Neural-network predictions for real and hypothetical materials (not first-principles results)

| crystal | functional | remark | mass density [g/cc] |
|---|---|---|---|
| amorphous Y49Hf31Zr20 oxide | ML-r2SCAN+rVV10 | a learned potential made the glass | 6.60 |
| amorphous La85Ti15 oxide | ML-r2SCAN+rVV10 | a learned potential made the glass | 5.99 |
| melt-quenched amorphous Mg₀.₄₉Zr₀.₃₅Ti₀.₁₆OxNy (N/(N+O) = 0.28) | ML-r2SCAN+rVV10 | a learned potential made the glass | 4.24 |
| amorphous Fe52Lu37B7Sr4 | ML-r2SCAN | a learned potential made the glass | 9.38 |
| amorphous Mg75Ta25 oxide | ML-r2SCAN+rVV10 | a learned potential made the glass | 5.13 |
| melt-quenched amorphous As₇Mg₁₆Se₇Te₇₀ | ML-r2SCAN+rVV10 | a learned potential made the glass | 5.26 |
| melt-quenched amorphous Ge₁₈Sb₂₈Se₅₄ | ML-r2SCAN+rVV10 | a learned potential made the glass | 5.00 |
| melt-quenched amorphous In₁₀S₅Se₈₅ | ML-r2SCAN+rVV10 | a learned potential made the glass | 4.45 |
| amorphous Hf86Ba14 oxynitride with 15% N | ML-r2SCAN+rVV10 | a learned potential made the glass | 8.85 |
| melt-quenched amorphous Hf₀.₉La₀.₁OxNy (N/(N+O) = 0.44) | ML-r2SCAN+rVV10 | a learned potential made the glass | 9.58 |
| melt-quenched amorphous ZnO-ZrO₂-MgO-WO₃ (36 mol% ZrO₂, 13 mol% MgO and 11 mol% WO₃, balance ZnO) | ML-r2SCAN+rVV10 | a learned potential made the glass | 5.60 |
| melt-quenched amorphous B₃₆Se₆₄ | ML-r2SCAN+rVV10 | a learned potential made the glass | 3.67 |
| amorphous Si88Cu12 oxynitride with 50% N | ML-r2SCAN+rVV10 | a learned potential made the glass | 2.94 |
| amorphous B60H40 oxide | ML-r2SCAN+rVV10 | a learned potential made the glass | 2.30 |
| melt-quenched amorphous Ga₈S₁₀Se₈₂ | ML-r2SCAN+rVV10 | a learned potential made the glass | 4.08 |
| melt-quenched amorphous Ga₁₀Ge₁₅Te₇₅ | ML-r2SCAN+rVV10 | a learned potential made the glass | 5.44 |
| melt-quenched amorphous Hf₀.₃₉Al₀.₃₄Zr₀.₂₇OxNy (N/(N+O) = 0.38) | ML-r2SCAN+rVV10 | a learned potential made the glass | 6.79 |
| amorphous Al58Si25La17 oxide | ML-r2SCAN+rVV10 | a learned potential made the glass | 3.61 |
| melt-quenched amorphous As₂₅Ge₂₇Se₁₆Te₃₂ | ML-r2SCAN+rVV10 | a learned potential made the glass | 5.03 |
| melt-quenched amorphous Hf₀.₉₄Zr₀.₀₄La₀.₀₂O₁.₉₉ | ML-r2SCAN+rVV10 | a learned potential made the glass | 9.30 |
| melt-quenched amorphous Sb₃₂Te₃₇Y₃₁ | ML-r2SCAN+rVV10 | a learned potential made the glass | 5.69 |
| melt-quenched amorphous Si₀.₆₁Y₀.₃₉OxNy (N/(N+O) = 0.39) | ML-r2SCAN+rVV10 | a learned potential made the glass | 3.85 |
| melt-quenched amorphous As₁₇Na₃₉Se₁₅Te₂₉ | ML-r2SCAN+rVV10 | a learned potential made the glass | 4.58 |
| amorphous Au82B18 oxide | ML-r2SCAN+rVV10 | a learned potential made the glass | 7.90 |